Values estimated by a neural network for real and hypothetical materials (not calculations)

At the ML-r2SCAN level, Mg dissolved in Ta at 900 K shows a free energy change per solute atom on segregation from the bulk to grain boundaries of -0.6 eV.
At the ML-r2SCAN level, Sc in Cu at 650 K shows a free energy change per solute atom on segregation from the bulk to grain boundaries of -0.8 eV.